compound  space group  theory  high-frequency dielectric constant
NbAsO5  Pnma  ML-r2SCAN+U  3.81
LuSc3O6  P21/m  ML-r2SCAN  4.58